Machine-learning estimates, not calculations

With estimated r2SCAN+rVV10, we obtain for the K(100)/Hf2Te(001) interface a W_sep of 0.47 J/m².

With estimated r2SCAN+rVV10, we obtain for the Ta(100)/TlCl(100) interface (remark: this method failed a lab check: work of separation) a W_sep of 1.23 J/m².

Calculations on Ti(0001) on VSi2(0001) (C40 structure) with estimated r2SCAN+rVV10 (remark: this method has passed no lab check, and failed one on pairs that react) yield a W_sep of 4.67 J/m².

With estimated r2SCAN+rVV10, we obtain for the ZrTe(10-10)/Sr3Ti2O7(001) interface (remark: this method failed a lab check: work of separation) a W_sep of 0.44 J/m².

With estimated r2SCAN+rVV10, we obtain for the Nb4AlC3(0001)/AlGaN2(100) [wurtzite (11-20)] interface (remark: this method failed a lab check: work of separation) a W_sep of 3.01 J/m².

Calculations on the CoSi(100)/TmN(100) interface with estimated r2SCAN+rVV10 (remark: this method failed a lab check: work of separation) yield a W_sep of 1.99 J/m².

With estimated r2SCAN+rVV10, we obtain for the LaSb(100)/body-centered cubic W(110) interface a W_sep of 2.36 J/m².

With estimated r2SCAN+rVV10, we obtain for the Fe2B(001)/Ag(110) interface a W_sep of 2.36 J/m².

With estimated r2SCAN+rVV10, we obtain for R-3m RbLaS2(10-14) on P-3m1 ZrS2(0001) a W_sep of 0.39 J/m².

With estimated r2SCAN+rVV10, we obtain for the YGe(010)/SrAgP(0001) interface (remark: this method failed a lab check: work of separation) a W_sep of 1.69 J/m².

With estimated r2SCAN+rVV10, we obtain for the TaNi3(001)/TbZn(110) interface a W_sep of 3.42 J/m².

With estimated r2SCAN+rVV10, we obtain for the AuSn4(001)/CeO2(111) interface (remark: this method failed a lab check: work of separation) a W_sep of 0.92 J/m².

Calculations on the NaTmS2(10-14)/NaCl(100) interface with estimated r2SCAN+rVV10 yield a W_sep of 0.75 J/m².

Calculations on Rh(111) on N-terminated Ti3AlN(111) (antiperovskite structure) with estimated r2SCAN+rVV10 (remark: this method has passed no lab check, and failed one on pairs that react) yield a W_sep of 4.45 J/m².

With estimated r2SCAN+rVV10, we obtain for Pm-3m HfRu(100) on I-4 Cu2ZnSnSe4(100) (remark: this method failed a lab check: work of separation) a W_sep of 2.74 J/m².

Calculations on Pmmn Ag3Sn(100) on Ibam Ti6Ge5(110) with estimated r2SCAN+rVV10 yield a W_sep of 2.13 J/m².

With estimated r2SCAN+rVV10, we obtain for the TaB(001)/NiSi(111) interface a W_sep of 4.4 J/m².

With estimated r2SCAN+rVV10, we obtain for the Cu2GeTe3(010)/Mo3B2(100) interface a W_sep of 2.52 J/m².

With estimated r2SCAN+rVV10, we obtain for the Cr(100)/Mn2Au(001) interface a W_sep of 3.45 J/m².

Calculations on the NbPd3(112)/MgB9N(0001) interface with estimated r2SCAN+rVV10 (remark: this method failed a lab check: work of separation) yield a W_sep of 3.89 J/m².

Calculations on the Ti3AlN(111)/CaSnF6(01-12) interface with estimated r2SCAN+rVV10 (remark: this method failed a lab check: work of separation) yield a W_sep of 3.04 J/m².

Calculations on P63/mmc Re(10-10) on Im-3m Li(100) with estimated r2SCAN+rVV10 yield a W_sep of 2.68 J/m².

Calculations on the Ba2Nb5O9(001)/BeTe(110) interface with estimated r2SCAN+rVV10 (remark: this method failed a lab check: work of separation) yield a W_sep of 0.74 J/m².

With estimated r2SCAN+rVV10, we obtain for the ZrTe3(001)/Tc(0001) interface a W_sep of 1.84 J/m².